Estimates, from a fitted model

For each compound: ML-estimated bandgap [eV]; ML-estimated shear modulus [GPa]
Mg12Cd3PdS16 = 2.50 32.9
Ni0.25Mg0.75H2O2 = 4.50 40.8
Ba2YGaS5 = 3.12 26.8
Na3Nd2BP2O11 = 6.24 42.5
Al0.02In0.98N = 0.95 59
Zn2.7Fe0.3AsN = 0.94 53
Cs3CuTeS8.95Rh0.05 = 1.76 8.4
Al2Ag2Bi2S3Br8 = 2.01 8.8
AgAl0.98Ga0.02Te2 = 2.19 17.0
SrPr2PtO6 = 2.19 58
YVSe1.2Te0.8S8 = 1.36 13.0
K10Cd4Si4S17 = 3.35 11.7
Te0.61Se0.39 = 0.84 14.9
MgMnAl4S8 = 3.37 30.7
KCu2F3 = 3.61 12.9
Cr0.4Ga0.6CuO2 = 2.86 62
Ca3In2P4 = 1.48 33.2
La3InPt0.25Ge0.25S7 = 2.05 27.2
HfNa4Se4 = 2.67 9.6
K2In3CuSe5.95S0.05 = 1.62 12.9
Tl3Ag7S8 = 1.20 10.9
Sr2Pt3O8 = 1.70 42.8
Dy0.53La0.47VO4 = 3.45 43.5
Nd1.2Eu0.8SO6 = 2.97 46.8
Zr2.86N3.06O0.94 (I-43d) = 2.26 116
RbZn4In5Te12 = 1.54 14.4
monoclinic In10Pb6O21 (C2/m, #12) = 2.77 35.5
FeMnF6 = 2.78 27.7
Mo3O21Pb4Se3V2 = 2.92 23.7
K1.98Rb0.02AlH2OF5 = 9.01 19.9
monoclinic SnH6Br4O3 (P2_1/c, #14) = 3.40 6.9
GeTe1.5Se0.5 = 0.62 12.4